BaCo2Ge2 in P-3m1; ML-r²SCAN; mean interband ε2 from 800 to 2500 nm 24.1
GaRu₄Ti₅ in No. 123; ML-r²SCAN; mean interband ε2 from 800 to 2500 nm 30.7
La₃Pd₂S in No. 139; ML-r2SCAN+rVV10; mean interband ε2 from 800 to 2500 nm 21.1
Au₆BiInSn₄Y₆ in No. 25; ML-r²SCAN; mean interband ε2 from 800 to 2500 nm 23.1